Surrogate-model predictions

ML-estimated HSE06 run on HfZrO4 [Pc], Se on the O sublattice as a nearest neighbour of Mn occupying one Zr site, an ordered alloy (remark: shallow levels aren't counted) finished: energy of the +1/-1 transition above the valence band top = 2.21 eV
ML-estimated HSE06 run on diamond cubic Si [Fd-3m], interstitial Cr next to interstitial Fe (remark: shallow levels aren't counted) finished: +1/0 level, VBM-referenced = 1.03 eV
ML-predicted HSE06 run on wurtzite AlN, first-neighbour pair formed by P on the Al sublattice and Y substituting for Al finished: binding energy evaluated at mid-gap = 0.27 eV
surrogate r2SCAN run on GeO2, diffusing Pd interstitials with charge +1, α-quartz finished: long-range migration barrier = 0.38 eV
estimated HSE06 run on θ-Al2O3, complex of the Zr_Al substitutional defect and an extra Ni atom between lattice sites at nearest-neighbour separation finished: binding energy of the neutral pair = 0.73 eV
surrogate HSE06 run on fluorite CeO2, Hf on Ce's site next to O on Ce's site (remark: shallow levels aren't counted) finished: +2/0 thermodynamic level (from VBM) = 1.4 eV
ML-HSE06 run on molybdenite (MoS2) [P63/mmc], Hf on Mo's site next to Se on S's site (remark: shallow levels aren't counted) finished: charge transition level (-1/-2) below the conduction band minimum = 0.83 eV
ML-HSE06 run on ferroelectric orthorhombic HfO2, nearest-neighbor pair of the Hf vacancy and B at a Hf site finished: pair binding energy at total charge -5 = 0.34 eV
estimated r2SCAN run on Rh, N(Rh) diffusing via V(Rh), fcc finished: migration enthalpy = 1.26 eV
ML-estimated HSE06 run on zinc oxide (ZnO), defect pair of a vanadium interstitial defect and silicon replacing zinc finished: Eb for (Si_Zn-vanadiumᵢ)••••• formed from Si_Zn•• + vanadiumᵢ••• (> 0 is attractive) = -2.26 eV
surrogate HSE06 run on diamond, Nb on C's site next to Sn on C's site (remark: shallow levels aren't counted) finished: E(+1/0) − E_VBM = 3.27 eV
estimated HSE06 run on α-quartz SiO2, nearest-neighbour configuration of substitutional Re on the Si site and a single As atom replacing Si (remark: shallow levels aren't counted) finished: thermodynamic -1/-2 level above the valence band = 7.08 eV
ML-predicted r2SCAN run on WSe2, Pd atom at an interstitial site in the 0 charge state, bulk 2H finished: hopping barrier for long-range diffusion = 1.08 eV
surrogate HSE06 run on antiferrodistortive SrTiO3, Zn substituting for Ti beside Hf on the Ti site finished: reaction energy gain for Hf_Ti(0) + Zn_Ti(0) → Hf_Ti–Zn_Ti(0) = 0.04 eV
estimated r2SCAN run on Y2O3 [Ia-3], vacancy-assisted Na on Y sites (with V_Y), q = -5, bixbyite finished: migration barrier = 2.4 eV
estimated HSE06 run on ZrO2 [P42/nmc], interstitial Sb atoms carrying total charge +5, tetragonal finished: migration barrier = 2.91 eV
estimated HSE06 run on zinc-blende ZnSe, B_Zn-Si_Zn pair finished: binding energy (Fermi level at mid-gap) = -0.45 eV
ML-predicted HSE06 run on BN, +3 state of interstitial Bi atoms, hexagonal finished: migration barrier = 0.91 eV
estimated HSE06 run on SnO, 0 state of diffusing C interstitials, tetragonal finished: migration energy = 1.42 eV
surrogate HSE06 run on zinc-blende GaAs, Sr substituting for Ga next to interstitial Li finished: energy released by the reaction Sr_Ga(-1) + Li_i(+1) → Sr_Ga–Li_i(0) = 0.49 eV
ML-HSE06 run on zinc-blende InP, first-neighbour pair formed by Al substituting for In and N substituting for P finished: binding energy associated with Al_In(0) + N_P(0) → Al_In–N_P(0) = 0 eV
ML-estimated HSE06 run on beta-Ga2O3 [#12], substitutional Be impurity at the Ga site next to an interstitial vanadium atom finished: Eb (energy released on pairing) for neutral pair from neutral constituents = 3.82 eV
ML-predicted r2SCAN run on Y3Al5O12, S interstitial with charge 0, garnet finished: migration barrier = 0.95 eV
ML-predicted HSE06 run on 3C-SiC [F-43m], H_i interstitial beside In in place of one C atom (remark: shallow levels aren't counted) finished: +1/0 ionization level above the VBM = 0.88 eV